ML-r2SCAN gives glassy CuFeB (atomic ratio Cu:Fe:B = 67:17:16) (remark: a learned potential made the glass) a formation energy of 0.13 eV/atom.
ML-r2SCAN+rVV10 gives amorphous Li23Sc43Si34 (remark: a learned potential made the glass) a formation energy of -0.46 eV/atom.
ML-r2SCAN+rVV10 gives ZrNH glass (atomic ratio Zr:N:H = 53:44:3, density 2.569 g/cm³) (remark: a learned potential made the glass) a formation energy of -1.51 eV/atom.
ML-r2SCAN+rVV10 gives Ta16.5Nb10.4Zr2O71.1 glass (remark: a learned potential made the glass) a formation energy of -2.99 eV/atom.